Machine-learning estimates, not calculations

1. Pnma Sb2S3 (100) covered by Fm-3m Co2MnSi (110): ML-r2SCAN+rVV10 (remark: this method failed a lab check: work of separation) work of separation 1.7 J/m²
2. Aem2 Bi2TeO5 (100) covered by Pm-3m YPd3 (110): ML-r2SCAN+rVV10 (remark: this method failed a lab check: work of separation) work of separation 1.3 J/m²
3. P63/mmc Ru(0001) on P63/mmc TaS2(0001): ML-r2SCAN+rVV10 work of separation 2.4 J/m²
4. I4/mmm Ba4As2O(101) on F-43m BeSe(110): ML-r2SCAN+rVV10 work of separation 0.4 J/m²
5. P6/mmm NbB2 (0001) covered by I4/mcm CoSn2 (110): ML-r2SCAN+rVV10 work of separation 3.7 J/m²
6. Fm-3m Cu(100) on P-62m Pt2Ge(10-10): ML-r2SCAN+rVV10 work of separation 3.3 J/m²
7. P2_1/c NdSe2 (10-2) covered by Pm-3m FeNi3 (110): ML-r2SCAN+rVV10 (remark: this method failed a lab check: work of separation) work of separation 2.5 J/m²
8. Fd-3m LiGa (111) covered by Fm-3m Cu (110): ML-r2SCAN+rVV10 work of separation 1.9 J/m²